These calculated values have been blurred a little, so none is exact.

The short answer is that the approximate r2SCAN+rVV10 with HSE06 band edges conduction offset (film less substrate) for the Sc2Se3(001)/SnTe(110) heterojunction is about 0.07 eV.
Method: approximate DFT-r2SCAN; property: upper bound on the migration barrier (in all three dimensions); structure: interstitial Na (Na_i) diffusion in zirconium silicate (ZrSiO4) (I4_1/amd, #141, zircon-type, 1+ charge state); value: 2.2 eV.
Within the approximate r2SCAN with HSE06 band edges approximation, the hole barrier for Si(111) with an AuGa2 overlayer (remark: this method failed its lab check) takes the value about 1.06 eV.
The approximate DFT-HSE06 prediction for the segregation energy (from the interior of GaN) of Ge substituting for Al or Ga at the Al0.25Ga0.75N/GaN(0001) interface (2.85×10¹⁴ atoms/cm²) is about 0.05 eV.
The value we adopt for the approximate DFT-r2SCAN migration barrier (along [0 0 1]) of interstitial Br (Br_i) diffusion in silicon nitride (Si3N4) (P6_3/m, #176, β-phase, 1- charge state) is 0.26 eV.
Q: What is the approximate r2SCAN+rVV10 work of separation for TiAl(101) on top of Sr-terminated SrHfO3(010) (remark: this method failed a lab check: a work of adhesion's change between two substrates)? A: about 1.0 J/m².
Next is the crystalline Ni3Ta–a-ZrO2 interface, with 7 interfacial O atoms per nm² (remark: a learned potential made the glass; doubtful), where approximate r2SCAN with HSE06 band edges puts the hole barrier at about 3.44 eV.
The approximate HSE06 with spin–orbit coupling functional places the shift of the electron barrier for Ga for Si in plane 3 (site 1, with 4 Si as neighbours) at a contact of amorphous Ni0.50Si0.50 on Si, sample 3 at about 0.38 eV.
